Approximate values from a learned model for known or invented materials (not simulated directly):

ML-r2SCAN shifted to the HSE06 gap gives triclinic Bi2Ag3F14 (space group P-1, #2) an estimated offset of the absorption onset above the band gap of 0.052 eV.
ML-r2SCAN+rVV10 shifted to the HSE06 gap gives monoclinic SnCdCu2Te3S (space group Cm, #8) an estimated offset of the absorption onset above the band gap of 0.055 eV.
ML-r2SCAN+U shifted to the HSE06 gap predicts that rhombohedral Mn4ZnO8 (space group R-3m, #166) has an estimated offset of the absorption onset above the band gap of 0.368 eV.
ML-r2SCAN+U shifted to the HSE06 gap predicts that tetragonal MgZrCrO6 (space group P42nm, #102) has an estimated offset of the absorption onset above the band gap of 0.151 eV.
ML-r2SCAN shifted to the HSE06 gap predicts that trigonal HfCaTeO6 (space group P-31c, #163) has an estimated offset of the absorption onset above the band gap of 0.370 eV.
ML-r2SCAN+rVV10 shifted to the HSE06 gap gives monoclinic Cd3K2Cl8 (space group C2/m, #12) an estimated offset of the absorption onset above the band gap of 0.246 eV.
ML-r2SCAN+rVV10 shifted to the HSE06 gap predicts that Ge15H21BrO2 (space group P21) has an estimated offset of the absorption onset above the band gap of 0.103 eV.
ML-r2SCAN shifted to the HSE06 gap gives rhombohedral SrSbH (space group R3m, #160) an estimated offset of the absorption onset above the band gap of 0.940 eV.
ML-r2SCAN shifted to the HSE06 gap + spin-orbit coupling predicts that trigonal Bi2Sr2Se5 (space group P-3m1, #164) has an estimated offset of the absorption onset above the band gap of 0.225 eV.
ML-r2SCAN+rVV10 shifted to the HSE06 gap gives triclinic C12H13Ga3 (space group P-1, #2) an estimated offset of the absorption onset above the band gap of 0.100 eV.
ML-r2SCAN shifted to the HSE06 gap predicts that triclinic Ti2CuK6O8 (space group P-1, #2) has an estimated offset of the absorption onset above the band gap of 0.307 eV.
ML-r2SCAN+rVV10 shifted to the HSE06 gap gives K2AgTaS4 (space group Fddd) an estimated offset of the absorption onset above the band gap of 0.179 eV.
ML-r2SCAN+rVV10 shifted to the HSE06 gap predicts that orthorhombic PdKCsTe2 (space group Imm2, #44) has an estimated offset of the absorption onset above the band gap of 0.870 eV.
ML-r2SCAN shifted to the HSE06 gap predicts that orthorhombic WTiCaO6 (space group F222, #22) has an estimated offset of the absorption onset above the band gap of 0.131 eV.
ML-r2SCAN+rVV10 shifted to the HSE06 gap gives monoclinic C6H5N2LiO6 (space group C2, #5) an estimated offset of the absorption onset above the band gap of 0.078 eV.
ML-r2SCAN shifted to the HSE06 gap + spin-orbit coupling gives monoclinic ordered GaAs0.25P0.75 (space group Pm, #6) an estimated offset of the absorption onset above the band gap of 0.413 eV.